Estimated by a model fitted to DFT

Q: What does ML-estimated r2SCAN+rVV10 give for a film of P6$_{2}$22 TaGe$_{2}$(10$\bar{1}$1) on Im$\bar{3}$m Na(110)?
A: The work of separation is 1.38 J/m².

Q: What does ML-estimated r2SCAN+rVV10 give for a film of P6$_{3}$/mmc CuS(0001) on P6$_{3}$/mmc PtSn(10$\bar{1}$0)?
A: The work of separation is 1.21 J/m².

Task: estimate the ML-estimated r2SCAN+rVV10 result for a film of Cmce Ga(100) on Pm$\bar{3}$m TiRe(110).
Answer: work of separation 3.69 J/m²

Task: estimate the ML-estimated r2SCAN+rVV10 result for a film of Pnma HfSi(210) on Cmcm MgTi$_{2}$O$_{5}$(110) (remark: this method failed a lab check: work of separation).
Answer: work of separation 1.32 J/m²

Task: estimate the ML-estimated r2SCAN+rVV10 result for Fm-3m Ir(100) on I-42d CuGaSe2(110) (remark: this method failed a lab check: work of separation).
Answer: work of separation 2.72 J/m²

Q: What does ML-estimated r2SCAN+rVV10 give for a film of Fm$\bar{3}$m YH$_{2}$(111) on I4/mmm OsAl$_{2}$(001) (remark: this method failed a lab check: work of separation)?
A: The work of separation is 2.15 J/m².

Task: estimate the ML-estimated r2SCAN+rVV10 result for a film of Immm Na$_{2}$PtO$_{2}$(010) on Fm$\bar{3}$m CsH(100).
Answer: work of separation 0.54 J/m²

Q: What does ML-estimated r2SCAN+rVV10 give for a film of P6$_{3}$22 Ni$_{3}$N(0001) on Im$\bar{3}$m Mo(110)?
A: The work of separation is 5.36 J/m².

Task: estimate the ML-estimated r2SCAN+rVV10 result for a film of I4/mmm Sr$_{4}$P$_{2}$O(101) on P$\bar{1}$ Fe$_{3}$Al$_{2}$Si$_{3}$(001).
Answer: work of separation 1.66 J/m²

Task: estimate the ML-estimated r2SCAN+rVV10 result for a film of R$\bar{3}$c Ga$_{2}$O$_{3}$(01$\bar{1}$2) on Ama2 Sr$_{2}$GeSe$_{4}$(010).
Answer: work of separation 0.84 J/m²

Q: What does ML-estimated r2SCAN+rVV10 give for a film of Pnma MoO$_{3}$(100) on I4/mmm Dy$_{2}$O$_{2}$Te(102)?
A: The work of separation is 0.9 J/m².

Q: What does ML-estimated r2SCAN+rVV10 give for I4/mmm WSi2(110) on P63/mmc Pt2B(0001)?
A: The work of separation is 3.93 J/m².

Q: What does ML-estimated r2SCAN+rVV10 give for I4/m Ta4N5(100) on Cmcm SnSe(010) (remark: this method failed a lab check: work of separation)?
A: The work of separation is 1.17 J/m².

Task: estimate the ML-estimated r2SCAN+rVV10 result for a film of Pnnm NiSb$_{2}$(101) on P6/mmm TaB$_{2}$(10$\bar{1}$2).
Answer: work of separation 2.35 J/m²

Q: What does ML-estimated r2SCAN+rVV10 give for Sr(001)/NiSi$_{2}$(111) (fluorite structure) (remark: this method has passed no lab check, and failed one on pairs that react)?
A: The work of separation is 1.85 J/m².

Q: What does ML-estimated r2SCAN+rVV10 give for Pmmn Cu3Al(100) on Im-3m Ta(110)?
A: The work of separation is 4.18 J/m².

Q: What does ML-estimated r2SCAN+rVV10 give for a film of P$\bar{4}$2$_{1}$c Pd$_{4}$Se(110) on I4/mmm Mn$_{3}$Ga(001)?
A: The work of separation is 3.77 J/m².

Task: estimate the ML-estimated r2SCAN+rVV10 result for Pmmn Cu3Al(100) on Pnnm RuP2(010) (remark: this method failed a lab check: work of separation).
Answer: work of separation 2.47 J/m²

Task: estimate the ML-estimated r2SCAN+rVV10 result for a film of P$\bar{4}$m2 AlInAs$_{2}$(100) [zincblende (110)] on P3$_{1}$21 BaZnO$_{2}$(10$\bar{1}$0).
Answer: work of separation 1.37 J/m²

Task: estimate the ML-estimated r2SCAN+rVV10 result for a film of P4/mmm BaNb$_{4}$O$_{6}$(001) on Fd$\bar{3}$m Ge(111) (remark: this method failed a lab check: work of separation).
Answer: work of separation 1.15 J/m²

Q: What does ML-estimated r2SCAN+rVV10 give for P4/mmm Ba2Nb5O9(001) on Fm-3m MgO(100) (remark: this method failed a lab check: work of separation)?
A: The work of separation is 1.92 J/m².

Q: What does ML-estimated r2SCAN+rVV10 give for a film of Fd$\bar{3}$m ZrW$_{2}$(100) on Fm$\bar{3}$m LaN(100) (remark: this method failed a lab check: work of separation)?
A: The work of separation is 2.82 J/m².

Q: What does ML-estimated r2SCAN+rVV10 give for Fm-3m CdO(100) on I4/mmm Sr2ZnN2(110)?
A: The work of separation is 1.35 J/m².

Q: What does ML-estimated r2SCAN+rVV10 give for a film of Pm$\bar{3}$m ThTe(111) on R$\bar{3}$m MgB$_{9}$N(0001) (remark: this method failed a lab check: work of separation)?
A: The work of separation is 3.14 J/m².